Properties predicted by machine learning for possibly hypothetical materials (not first-principles results):

| Formula | Theory | Result |
|---|---|---|
| tetragonal Sr3Ti2O7(001)/TiO2(110) [P4_2/mnm] heterointerface | ML-r2SCAN+rVV10 with HSE06 band edges | valence band offset ΔEv (positive if lower in TiO2) 1.7 eV |
| monoclinic HfZrO4(001) [ferroelectric hafnia (100)]/orthorhombic SrZnO2(100) heterointerface, fit 2 | ML-r2SCAN+rVV10 with HSE06 band edges | valence band offset ΔEv (positive if lower in SrZnO2) -1.9 eV |